Machine-learning estimates for real and hypothetical materials.

Formula; Method; Remark; Interface separation energy [J/m^2]
I4/mmm MoSi2(110) deposited on P2_1/c HfO2(10-1); ML-r2SCAN+rVV10; this method failed a lab check; 1.41
Fm-3m AcH2(111) deposited on R3m GeTe(11-20); ML-r2SCAN+rVV10; this method failed a lab check; 1.43
Pbcn Mo2C(010) deposited on P-6m2 MoP(0001), coincidence cell 2; ML-r2SCAN+rVV10; this method failed a lab check; 5.33
R-3m NiBr2(0001) on P63/mmc MoSe2(0001); ML-r2SCAN+rVV10; this method failed a lab check; 0.27
R3m Sb2TeSe2(0001) on Fddd Ag2SO4(111); ML-r2SCAN+rVV10; this method failed a lab check; 0.54
Pa-3 PtAs2(100) on P4/nmm Ta2Se(001); ML-r2SCAN+rVV10; this method failed a lab check; 0.55
Pmmn CuTe(001) deposited on P-4m2 InGaAs2(100) [zincblende (110)]; ML-r2SCAN+rVV10; this method failed a lab check; 0.26
Fm-3m TmN(100) deposited on Pbam Ca2SnO4(010); ML-r2SCAN+rVV10; this method failed a lab check; 1.57
Fm-3m Ag(111) on P63/mmc GaSe(0001); ML-r2SCAN+rVV10; this method failed a lab check; 0.52
Fm-3m LiF(100) deposited on Pnma MoO3(100); ML-r2SCAN+rVV10; this method failed a lab check; 0.19
R-3 CaPtF6(01-12) deposited on I4/mmm Cs2HgO2(101); ML-r2SCAN+rVV10; this method failed a lab check; 0.32
P42/nmc ZrO2(001) on I-4 Cu2ZnSnS4(100); ML-r2SCAN+rVV10; this method failed a lab check; 0.62
P6_3/mmc Mg(10-10) deposited on P-3m1 CaMg2As2(0001); ML-r2SCAN+rVV10; this method failed a lab check; 0.84
F-43m InP(110) deposited on Pnnm RuSb2(110); ML-r2SCAN+rVV10; this method failed a lab check; 1.02
P4/mmm MnPt(101) deposited on P4_2/mnm NiF2(100); ML-r2SCAN+rVV10; this method failed a lab check; 1.22
Fm-3m Au(111) deposited on P-3m1 Er2O2Se(01-11); ML-r2SCAN+rVV10; this method failed a lab check; 0.95
I4/mmm In(001) deposited on F-43m GaAs(110); ML-r2SCAN+rVV10; this method failed a lab check; 0.72
Pm-3m ScPd3(100) deposited on R-3m LiPb(10-11); ML-r2SCAN+rVV10; this method failed a lab check; 2.38
Pm-3m LaZn(100) on Pnma Pt2Ge3(100); ML-r2SCAN+rVV10; this method failed a lab check; 3.20
P-4m2 CdZnTe2(100) [zincblende (110)] deposited on Pm-3m HoRh(110); ML-r2SCAN+rVV10; this method failed a lab check; 1.70
Fm-3m Xe(110) deposited on F-43m YNiSb(100); ML-r2SCAN+rVV10; this method failed a lab check; 0.28
Pm-3m BaZrO3(100) on F-43m BeS(100); ML-r2SCAN+rVV10; this method failed a lab check; 1.84
Fm-3m Pd(100) deposited on R-3m GeSb2Te4(0001); ML-r2SCAN+rVV10; this method failed a lab check; 2.19
R-3c NdAlO3(0001) on Pnnm FeP2(010); ML-r2SCAN+rVV10; this method failed a lab check; 0.99